compound & space group & system & method & remark & result \\
\hline
diyttrium dioxide sulfide (Y$_2$O$_2$S) & P$\bar{3}$m1 & Pt$_\text{Y}$ defect & ML-r2SCAN with HSE06 band edges & further charges may be stable & (+/0) CTL above the VBM 1.2 eV \\
K$_3$RhV$_2$O$_8$ & P$\bar{3}$m1 & - & ML-r2SCAN & without LO-TO splitting & highest-frequency Γ mode without LO–TO splitting 968 cm⁻¹ \\
TiCr12TcO21 & Pmna & - & ML-PBEsol+U & - & clamped-ion dielectric permittivity ε(∞) 7.3 \\
KCoH$_4$ & P$\bar{1}$ & - & ML-r2SCAN & - & electron band mass 1.7 mₑ \\
(010) K$_2$TiP$_2$F$_{12}$ surface & C2/c & - & ML-r2SCAN & - & surface energy 0.1 J/m^2 \\
amorphous As84Mg16 oxide & - & - & an ML model of a learned potential & - & specific mass 3.5 g/cm³ \\
VIr on AlGaSb2(001) & - & - & ML-r2SCAN & - & interface energy 0.9 J/m^2 \\
In0.625Al0.1875Ga0.1875Sb/MgS0.125Te0.875 on Cd0.5Mg0.5Te(001) & - & - & ML-HSE06 + spin-orbit coupling & this method failed a lab check & VBM of the first layer relative to the second layer 1.4 eV \\
GaP–Al$_2$Ca$_2$O$_5$ interface & - & - & ML-r2SCAN with hybrid band edges & a learned potential made the glass; this method failed a lab check & CBO (insulator minus the semiconductor) 1.5 eV \\
S in Au at 400 K & - & - & ML-r2SCAN & - & grain boundary segregation free energy -0.7 eV \\
Be$_{11}$CrO$_{12}$ & P4$_2$/mmc & - & ML-r2SCAN+U+rVV10 & - & B$_0$ 222 GPa \\
CsNbAu2S2O8F & C2 & - & ML-HSE06 & - & predicted band gap E$_g$ 2.5 eV \\
tetragonal CuInSe$_2$(101) with a cubic Au(110) overlayer & - & - & ML-r2SCAN+rVV10 with HSE06 band edges & this method failed a lab check & electron Schottky barrier 0.1 eV \\
(110) Ba$_2$RuAuN surface & P4/mmm & - & ML-r2SCAN+rVV10 & - & workfunction 2.3 eV \\
Cs$_2$Rb$_3$InI$_6$ & C2/m & - & ML-r2SCAN+rVV10 & - & hole effective mass 6 mₑ \\
Sr2GaSiH3 & P3m1 & - & ML-r2SCAN+rVV10 & - & hole effective mass 0.5 mₑ \\
SrGdTiVO6 & P21 & Ti migration by the vacancy mechanism, charge: 1, path: the easiest & ML-r2SCAN on a learned potential's paths & - & diffusion energy barrier 2.8 eV \\
trigonal BaZnO$_2$(10$\bar{1}$0)/rhombohedral Bi$_2$Se$_3$(0001) stack & - & - & ML-r2SCAN+rVV10 with HSE06 band edges & - & VBM of the film relative to the substrate -0.8 eV \\
Fe$_2$Ag$_9$ & P2$_1$/c & - & ML-r2SCAN & without LO-TO splitting & highest-frequency Γ mode without LO–TO splitting 214 cm⁻¹ \\
Ba$_2$SrTe$_3$ & P$\bar{3}$m1 & - & ML-r2SCAN and r2SCAN+rVV10 & - & low-frequency dielectric constant 11 \\
CoAgAsPSe$_6$ & P$\bar{1}$ & temperature: 300 K & ML-r2SCAN+rVV10 & - & isotopically pure lattice thermal conductivity 0.8 W m⁻¹ K⁻¹ \\
a-SbTeSe (atomic ratio Sb:Te:Se = 34:27:39) & - & - & ML-r2SCAN+rVV10 & a learned potential made the glass & elastic modulus (E) 20 GPa \\
a-SiBN:H (8 at.% Si, 17 at.% B, 31 at.% N and 44 at.% H, 1.727 g/cm3) & - & - & ML-r2SCAN & a learned potential made the glass & static dielectric constant ε$_0$ 4.5 \\
Ta$_3$Ga & I$\bar{4}$ & neutral Vac$_\text{Ga}$ defect, Ga-rich regime & ML-r2SCAN & - & defect formation enthalpy ΔH$_f$ 3.4 eV \\
amorphous SiO$_2$–HfO$_2$ dielectric stack incorporating a layer of Ac–Lu–O with cation fractions of 75% Ac and 25% Lu & - & - & ML-r2SCAN & a learned potential made the glass; this method failed a lab check; the HfO2 is largely crystalline & shift in threshold voltage -0.51 V \\
KTlAu2Te2 & P-3m1 & (01-12) surface & ML-r2SCAN+rVV10 & - & workfunction 4.1 eV \\
Mg$_2$ZnCdHg$_2$Te$_6$ & P$\bar{1}$ & - & ML-r2SCAN+rVV10 & without LO-TO splitting & highest-frequency Γ mode without LO–TO splitting 267 cm⁻¹ \\
KNa$_5$Ba$_3$O$_6$ & P2$_1$/m & - & ML-r2SCAN+rVV10 & - & hole effective mass 4 mₑ \\
Hg in Ni at 900 K & - & - & ML-r2SCAN & - & grain boundary segregation free energy -0.8 eV \\
(12$\bar{3}$1) Sr$_3$Ca$_2$Sn$_2$N$_6$ surface & P3$_2$ & - & ML-r2SCAN & - & surface energy 1.0 J/m^2 \\
Pd(111) deposited on NaCl(110) (rock salt type) & - & - & ML-r2SCAN+rVV10 & this method failed a lab check & work of separation 0.7 J/m^2 \\
FeCo$_4$Ni$_3$ & Pmmm & nickel–iron anti-site defect pair, charge: 0 & ML-r2SCAN & - & E$_f$ (close antisite pair) -0.1 eV \\